Estimates, from a fitted model

Columns: ML-estimated Debye temperature [K]; ML-estimated bulk modulus B [GPa]; ML-estimated melting point T_m [K]; ML-estimated thermal conductivity κ [W/m·K]; ML-estimated atomic volume [Å³]
Sm$_{0.97}$Pr$_{0.03}$Al$_{1.05}$Ge$_{0.96}$: 400 84 1706 2.69 21.5
TiCuSb: 300 93 1394 6.7 17.46
LaPt$_{0.49}$Si$_{1.51}$: 350 105 1926 12.3 21.7
Na$_5$Fe$_4$Pd$_9$Rh$_3$O$_{22}$: 380 146 1369 4.17 11.18
cubic GaCuHgPt$_3$ [F-43m]: 220 179 1209 31.9 15.41
hexagonal Ta$_{1.03}$Se$_{1.7}$S$_{0.3}$ [P-6m2]: 200 49.7 1577 4.84 21.5
LiGa2Fe: 350 89 1021 11.6 13.68
rhombohedral LaSi$_6$ [R-3m]: 460 91 1279 6.9 20.3
Cs$_4$CdI$_3$Cl$_3$: 110 12.1 785 0.343 41.5
MgSb$_3$: 200 37.4 774 4.90 29.0
CeRuMg$_3$: 260 62 1076 5.6 21.9
Li$_{0.7}$K$_{1.3}$NiO$_2$: 310 39.6 1153 2.95 16.94
Ta3Se: 280 174 2243 6.5 17.43
NiIr2InB: 300 218 1569 20.6 13.29
P$_{0.94}$As$_{0.06}$: 310 25.1 798 9.5 20.4
CaLaNiO$_4$: 430 138 1843 2.57 12.43